Compound & Symmetry & Case & Theory & Result \\
\hline
HfV2O7 & P21 & - & ML-r2SCAN & isotope-pure κ$_{ph}$ at T = 300 K, averaged over directions (BTE, r2SCAN) 1.23 W/m·K \\
Nd5AgSe8 & I-4 & - & ML-r2SCAN & isotope-pure κ$_{ph}$ at T = 300 K, averaged over directions (BTE, r2SCAN) 0.76 W/m·K \\
SrNbF$_7$ & P2$_1$/m, No. 11 & temp. 300 K & ML-r2SCAN & κ$_{lat}$ without phonon-isotope scattering 1.11 W/m·K \\
HgZn2Te3 & Cmc21 & temperature: 300 & ML-r2SCAN & isotope-pure κ$_{ph}$ at T = 300 K, averaged over directions (BTE, r2SCAN) 1.90 W/m·K \\
AgIn$_5$S$_8$ & C2, No. 5 & temp. 300 K & ML-r²SCAN+rVV10 & κ$_{lat}$ without phonon-isotope scattering 2.07 W/m·K \\
VMoO$_3$F$_2$ & Cmcm, No. 63 & temp. 300 K & ML-r²SCAN+U & κ$_{lat}$ without phonon-isotope scattering 11.1 W/m·K \\
FeBO$_3$ (iron borate) & R$\bar{3}$c, No. 167 & temp. 300 K & ML-r²SCAN+U & κ$_{lat}$ without phonon-isotope scattering 17.3 W/m·K \\
In$_4$Ga$_2$Ag$_6$Te$_3$S$_9$ & C2/m, No. 12 & temp. 300 K & ML-r²SCAN+rVV10 & κ$_{lat}$ without phonon-isotope scattering 0.52 W/m·K \\
YScS$_3$ & Fddd, No. 70 & temp. 300 K & ML-r²SCAN+rVV10 & κ$_{lat}$ without phonon-isotope scattering 4.2 W/m·K \\
CuS$_2$O$_7$ & P$\bar{1}$, No. 2 & temp. 300 K & ML-r2SCAN & κ$_{lat}$ without phonon-isotope scattering 1.46 W/m·K \\
CoHPO$_3$ & R$\bar{3}$, No. 148 & temp. 300 K & ML-r²SCAN+U & κ$_{lat}$ without phonon-isotope scattering 4.9 W/m·K \\
NiSe$_2$O$_5$ (nickel diselenite) & C2/c, No. 15 & temp. 300 K & ML-r²SCAN+rVV10 & κ$_{lat}$ without phonon-isotope scattering 3.08 W/m·K \\
Si3As2O9 & P63/m & temperature: 300 & ML-r2SCAN & isotope-pure κ$_{ph}$ at T = 300 K, averaged over directions (BTE, r2SCAN) 2.95 W/m·K \\
Y$_2$Mg$_3$P$_4$ & P$\bar{3}$m1, No. 164 & temp. 300 K & ML-r²SCAN+rVV10 & κ$_{lat}$ without phonon-isotope scattering 6.5 W/m·K \\
V2In2GeWO13 & Fmm2 & - & ML-r2SCAN & isotope-pure κ$_{ph}$ at T = 300 K, averaged over directions (BTE, r2SCAN) 3.4 W/m·K \\
CaSnO3 & P63mc & at 300 K & ML-r2SCAN & κ$_{lat}$ without phonon-isotope scattering 13.5 W/m·K \\